Properties predicted by machine learning for real and hypothetical materials (not first-principles results).

Calculations on the (01-12) surface of KTh2(PO4)3 [R-3c] with ML-r²SCAN yield an ionization potential of 6.68 eV.
With ML-r²SCAN, we obtain for cubic Ca<sub>3</sub>Ga<sub>2</sub>C<sub>3</sub>O<sub>12</sub> [Ia-3d] a shear modulus of 70 GPa.
Calculations on a neutral missing boron atom (V<sub>B</sub>) in tetragonal Er<sub>2</sub>CoB<sub>6</sub> [P4/mbm] (B-rich growth conditions) with ML-LDA yield a formation energy of 2.16 eV.
With ML-r²SCAN+rVV10, we obtain for the ZnWO<sub>4</sub>(010) [P2/c]/Zn(0001) [P6<sub>3</sub>/mmc] interface (remark: this method failed a lab check) a work of separation of 0.63 J/m².